Surrogate-model predictions

{"compound": "garnet Al5O12Y3", "space_group": "Ia-3d, #230", "system": "oxygen-vacancy-assisted migration of oxygen-site carbon, charge state 0", "method": "estimated HSE06", "migration barrier [eV]": 1.81}
{"compound": "La2O3", "space_group": "P-3m1", "system": "Ag migration by the interstitial mechanism, hexagonal, charge +2", "method": "estimated r2SCAN", "migration barrier [eV]": 1.11}
{"compound": "Rh", "system": "rhodium-vacancy-assisted migration of rhodium-site potassium", "method": "surrogate r2SCAN", "migration barrier [eV]": 2.11}
{"compound": "Si", "system": "silicon-vacancy-assisted migration of silicon-site manganese, charge state -1", "method": "ML-estimated r2SCAN", "migration barrier [eV]": 1.41}